Estimated by a model fitted to DFT

With surrogate HSE06, we obtain for Co on the Si sublattice as a nearest neighbour of the Be-on-Ge substitution in zinc-blende SiGe (an ordered alloy) (remark: shallow levels aren't counted) a transition level above valence band (-1/-2) of 0.76 eV.

Calculations on Li substituting for Si as a nearest neighbour of Zr at a site normally held by Si in quartz (SiO2) (P3221) with surrogate HSE06 (remark: shallow levels aren't counted) yield a -2/-3 thermodynamic level (from VBM) of 4.51 eV.

With ML-HSE06, we obtain for C in place of one Zn atom paired with Cl replacing an O atom in wurtzite ZnO (P63mc) (remark: shallow levels aren't counted) a +3/+1 charge-state transition energy above the VBM of 1.48 eV.

Calculations on Ge at a site normally held by Zr immediately neighbouring the Fe interstitial in monoclinic ZrO2 (P21/c) with estimated HSE06 (remark: shallow levels aren't counted) yield a position of the -1/-2 level above the VBM of 4.35 eV.

With ML-predicted HSE06, we obtain for a Si atom at an interstitial site beside substitutional Sb on the Si sublattice in HfSiO4 (I41/amd) (remark: shallow levels aren't counted) a ε(+3/+1) referenced to the valence band edge of 3.92 eV.

Calculations on the Ti_Hf-Ni_i complex in monoclinic HfO2 (P21/c) with ML-estimated HSE06 (remark: shallow levels aren't counted) yield a location of ε(+3/+2) above the valence band edge of 1.04 eV.